Predictions of a model fitted to DFT for real and hypothetical materials:

ML-r²SCAN predicts that BaAu2Zn9 (space group I4_1/amd) has an imaginary part of the interband dielectric function at 2 eV of 29.
ML-r²SCAN gives YSc2AcC (space group P4/mmm) an imaginary part of the interband dielectric function at 2 eV of 16.
ML-r²SCAN predicts that CaPtN (space group P4_2/mmc) has an imaginary part of the interband dielectric function at 2 eV of 3.5.
ML-r²SCAN gives HfSnS (space group P4/nmm) an imaginary part of the interband dielectric function at 2 eV of 15.